Surrogate-model predictions

ML-predicted HSE06 predicts that Ca occupying one Si site and the Ba-on-Si substitution on neighbouring sites in β-Si3N4 (P63/m) (remark: shallow levels aren't counted) has a thermodynamic charge transition level (-2/-3) from the valence band of 2.85 eV.